Estimates for ideal, clean interfaces

[estimated r²SCAN+rVV10] Fm-3m HfC(100) on I4/m Nb5Se4(100): ideal work of separation = 0.64 J m⁻²
[estimated r²SCAN+rVV10] Fm-3m Pd(110) on P6_3/mmc Cd(0001): ideal work of separation = 3.23 J m⁻²
[estimated r²SCAN+rVV10] F-43m BP(100) on P4_2/mnm SnO2(100): ideal work of separation = 2.06 J m⁻²
[estimated r²SCAN+rVV10] P-6m2 MoC(10-11) on Pm-3m Ti3AlC(100): ideal work of separation = 4.02 J m⁻²
[estimated r²SCAN+rVV10] Cmcm CrB(111) on P6_3/mmc Co(0001): ideal work of separation = 4.55 J m⁻²
[estimated r²SCAN+rVV10] Hf(0001)–AlF3(11−20) interface (remark: this method failed a lab check: a work of adhesion's change between two substrates): ideal work of separation = 1.13 J m⁻²
[estimated r²SCAN+rVV10] P6_3/mmc C(0001) on Im-3m Fe(110): ideal work of separation = 0.8 J m⁻²
[estimated r²SCAN+rVV10] R-3c AlF3(11-20) on P-3m1 MgAl2C2(0001): ideal work of separation = 0.51 J m⁻²
[estimated r²SCAN+rVV10] P-42_1c Pd4S(100) on Cmcm Pd3Te2(021): ideal work of separation = 2.47 J m⁻²
[estimated r²SCAN+rVV10] P2_1/c Ca3WO6(010) on Pnma LaInO3(100): ideal work of separation = 2.54 J m⁻²
[estimated r²SCAN+rVV10] R-3m Bi2Te2Se(0001) on Pm-3m LaAlO3(110): ideal work of separation = 0.36 J m⁻²
[estimated r²SCAN+rVV10] Immm Ti3B4(001) on Cmcm TiSi2(010): ideal work of separation = 3.43 J m⁻²
[estimated r²SCAN+rVV10] Fm-3m Co(111) on P63/mmc ZrNi3(0001): ideal work of separation = 4.11 J m⁻²
[estimated r²SCAN+rVV10] Cmc21 Sr2Nb2O7(010) on P4/nmm PrOI(001): ideal work of separation = 0.26 J m⁻²
[estimated r²SCAN+rVV10] I4/mcm Mo5Ge3(100) on P6/mmm YCu5(10-10): ideal work of separation = 2.4 J m⁻²
[estimated r²SCAN+rVV10] P2_13 RhSi(100) on P-3m1 MgBr2(0001) (remark: this method failed a lab check: work of separation): ideal work of separation = 0.34 J m⁻²
[estimated r²SCAN+rVV10] P6_3/mmc Ti(0001) on P-31m Ta2N(0001): ideal work of separation = 5.7 J m⁻²
[estimated r²SCAN+rVV10] Pm-3m TaIr3(111) on I4/mmm K2MgH4(001) (remark: this method failed a lab check: work of separation): ideal work of separation = 0.72 J m⁻²
[estimated r²SCAN+rVV10] Pm-3m ScAl3(111) on P-6m2 WN(10-10): ideal work of separation = 2.05 J m⁻²
[estimated r²SCAN+rVV10] Im-3m Cs(110) on C2/c Ta2O5(100) (remark: this method failed a lab check: work of separation): ideal work of separation = 0.98 J m⁻²
[estimated r²SCAN+rVV10] Pm-3m VTc(100) on I-4 ZnAl2Te4(100) (remark: this method failed a lab check: work of separation): ideal work of separation = 2.01 J m⁻²
[estimated r²SCAN+rVV10] Pnnm CrB4(100) on P6_3/mmc Ti(10-10): ideal work of separation = 6.97 J m⁻²
[estimated r²SCAN+rVV10] Pnma CaSnO3(001) on Fm-3m Rb2Se(110): ideal work of separation = 0.87 J m⁻²
[estimated r²SCAN+rVV10] P4/mmm MnPd(001) on F-43m InP(110) (remark: this method failed a lab check: work of separation): ideal work of separation = 2.39 J m⁻²